formula  space group  system  functional  surface energy σ [J m-2]
CAsCl  Pmmn  (210) surface  ML-r2SCAN+rVV10  0.12